Crystal	Symmetry	Case	Method	Remark	Midgap formation energy [eV]
rhombohedral Ga<sub>4</sub>AlSb<sub>5</sub>	R3m	H interstitial defect, at the defect's most favorable μ limit	ML-r2SCAN+rVV10 with HSE06 band edges	further charges may be stable	1.84